A fitted model's guesses

## Zn₂TiO₄ (110) surface in Imma
ML-r2SCAN results
IP: 5.99 eV

## crystalline Ta3Pt on amorphous HfO2
ML-r2SCAN results
remark: a learned potential made the glass; this method failed a lab check
metal gate effective work function: 3.89 eV

## crystalline Ti₃Mo electrode on amorphous ZrO₂
ML-r2SCAN results
remark: a learned potential made the glass
rigid work of separation: 4.48 J/m2

## polar orthorhombic hafnia-type ZrO₂ (210)/K (110) interface
ML-r2SCAN+rVV10 results
remark: this method failed a lab check
ideal work of separation (W_sep): 0.69 J/m2

## Ca₅Te₃O₁₄ (010) surface in Cmce, from the bulk band edges
ML-HSE06 results
IP: 6.71 eV

## a-SiBNH (atomic ratio Si:B:N:H = 59:31:4:6, ρ = 2.048 g/cm³)
ML-r2SCAN+rVV10 results
remark: a learned potential made the glass
formation energy E_f: 0.25 eV per atom

## monolayer ZrSe2 on TiC(100)
ML-r2SCAN+rVV10 with HSE06 band edges results
remark: this method failed a lab check
n-SBH: 0.25 eV

## Zr₃In₂S₂ in C2/m
ML-r2SCAN+rVV10 results
modulus of elasticity in shear: 43.4 GPa

## RbLi₆(BO₃)₂F in Pnma
ML-r2SCAN results
electronic contribution to the dielectric constant: 2.36

## a-S₀.₄₈As₀.₂₁P₀.₂Sb₀.₁₁
ML-r2SCAN+rVV10 results
remark: a learned potential made the glass
formation energy E_f: -0.09 eV per atom

## ScCuZn2 in Cmcm, Zn and Cu on each other's sites, charge: 0
ML-r2SCAN results
antisite pair formation energy (nearby sites): 0.29 eV

## Li₃Pt in Fm-3m
ML-r2SCAN results
plasma frequency ω_p: 5.99 eV